ML estimates for possibly hypothetical materials (not simulated directly)

According to ML-r²SCAN+rVV10, Pbcn V$_{2}$C(110) on Fm-3m Rh(110) (remark: this method failed a lab check) has an interfacial work of separation of 6.47 J/m2.
At the ML-r²SCAN+rVV10 level, K2BiNpS4 (P2/m) (at 300 K) shows an isotope-pure lattice thermal conductivity (LTC) of 2.15 W m-1 K-1.
According to ML-r2SCAN, a (010) slab of Co$_{6}$PtCu intermetallic (Pmm2, #25) has an E$_{surf}$ of 2.16 J/m2.
At the ML-r²SCAN+rVV10 with HSE06 band edges level, a TiAl(101)/Ga$_{2}$O$_{3}$(010) (β-gallia structure) stack shows an n-type Schottky barrier of 0.39 eV.
At the ML-r²SCAN+rVV10 level, As at infinite dilution in Fe (P6$_{3}$/mmc, #194) shows a solution enthalpy referenced to the pure solute element of -0.01 eV.
At the ML-HSE06 + SOC level, the Al$_{0.3125}$In$_{0.6875}$As/InSb$_{0.25}$As$_{0.75}$ heterojunction (substrate: InP(110)) (remark: this method failed a lab check) shows a CBO (second layer − the first layer) of -0.31 eV.
At the ML-r2SCAN level, SrCaPrSbO$_{6}$ (P-1, #2) shows a m$_{h}$* of 4.3 m_0.
According to ML-r²SCAN+rVV10, C$_{13}$H$_{16}$Ru (P-1, #2) has a G-modulus of 6.4 GPa.
According to ML-r2SCAN, magnesium palladium oxide (Mg$_{6}$PdO$_{8}$) (Fm-3m, #225) (remark: without LO-TO splitting) has a top zone-centre optical mode of 601 cm⁻¹.
According to ML-r²SCAN+rVV10 with HSE06 band edges, the Fm-3m Ca(100)/P-3m1 La$_{2}$O$_{3}$(0001) interface (remark: this method failed a lab check) has an n-type Schottky barrier of 0.81 eV.
According to ML-HSE06, a copper atom occupying an antimony lattice site in BaSbO$_{2}$Cl (Cmcm, #63) (remark: further charges may be stable) has a transition level ε(+/0) measured from the VBM of 0.16 eV.
At the ML-r2SCAN level, Ca$_{2}$Pd$_{3}$BaBi$_{4}$ intermetallic (P-4m2, #115) shows a plasma frequency ω$_{p}$ of 3.20 eV.
According to ML-HSE06, Ra$_{2}$H$_{10}$IrPd (Pnn2, #34) has a predicted E$_{gap}$ of 0.31 eV.
According to ML-r²SCAN+U, B$_{14}$Te$_{3}$W$_{3}$Br$_{2}$O$_{26}$ (C2/m, #12) has a m$_{h}$* of 2.32 m_0.
According to ML-r2SCAN, a neutral oxygen-site vacancy in Hf$_{2}$GeO$_{6}$ (Pbcn, #60) (O-rich) has a formation energy E$_{f}$ of 5.01 eV.
At the ML-r²SCAN+rVV10 level, a-Hf$_{22}$Zr$_{78}$ (2.251 g/cm3) (remark: a learned potential made the glass) shows a ΔE$_{f}$ of 0.20 eV atom⁻¹.
According to ML-r²SCAN+rVV10, Fm-3m Rb2SnCl6(110) on Pca21 PtGeSe(010) (remark: this method failed a lab check) has an interfacial work of separation of 0.29 J/m2.
According to ML-r²SCAN+rVV10, the (10-11) surface of MgZrBr6 (R-3) has a valence band maximum below the vacuum level of 7.24 eV.
At the ML-HSE06 + SOC level, the In$_{0.0625}$Al$_{0.9375}$As$_{0.6875}$P$_{0.3125}$/In$_{0.1875}$Al$_{0.8125}$As$_{0.1875}$P$_{0.8125}$ heterojunction (substrate: InAs(110)) (remark: this method failed a lab check) shows a CBO (second layer − the first layer) of -0.08 eV.
At the ML-r2SCAN level, melt-quenched amorphous Ga$_{2}$O$_{3}$-CaO-ZnO (29.6 mol% CaO and 22.2 mol% ZnO, balance Ga$_{2}$O$_{3}$) (remark: a learned potential made the glass) shows a DC dielectric constant of 11.7.
At the ML-r2SCAN level, a-ZrO$_{2}$ with a Zn$_{3}$Nb metal gate (remark: a learned potential made the glass; this method failed a lab check) shows an EWF of 3.93 eV.
According to ML-r2SCAN, a (110)-oriented Ga$_{7}$BiTa$_{8}$O$_{8}$N$_{16}$ surface (Fmm2, #42) has an E$_{surf}$ of 1.50 J/m2.
At the ML-r²SCAN+rVV10 level, Fd-3m ZnGa$_{2}$O$_{4}$(111) on Fm-3m TiN(100) (remark: this method failed a lab check) shows an interfacial work of separation of 2.12 J/m2.
At the ML-r²SCAN+U level, Ca$_{2}$Mg$_{3}$V$_{3}$Cu$_{2}$O$_{13}$ (P2$_{1}$, #4) shows an E$_{form}$ of -2.55 eV atom⁻¹.
According to ML-r²SCAN+rVV10, Cs3Sr2Cl7 (I4/mmm) has a CBM effective mass of 0.45 m_0.
According to ML-HSE06, potassium scandium selenide (KScSe$_{2}$) (P6$_{3}$/mmc, #194) has a predicted E$_{gap}$ of 2.33 eV.
According to ML-r2SCAN, the (010) surface of Cs2LiNbO4 (Cmc21) has an E$_{surf}$ of 0.20 J/m2.
At the ML-HSE06 level, Al72PoO71N24 (Cm) shows a high-frequency dielectric constant of 3.29.
According to ML-r²SCAN+rVV10, a RuAl(110)/MoN(10−11) (δ-MoN type) stack (remark: this method failed a lab check) has an interfacial work of separation of 3.81 J/m2.
According to ML-r²SCAN+rVV10, melt-quenched amorphous Al$_{2}$O$_{3}$-K$_{2}$O-In$_{2}$O$_{3}$ (40 mol% K$_{2}$O and 19 mol% In$_{2}$O$_{3}$, balance Al$_{2}$O$_{3}$) (remark: a learned potential made the glass) has a mass density of 3.45 g cm⁻³.
According to ML-r2SCAN, a LaRh$_{3}$ contact on diamond(001) has an interfacial energy γ of 3.82 J/m2.
According to ML-r²SCAN+rVV10, C19H15LaO2 (P-1) has a m$_{h}$* of 9.1 m_0.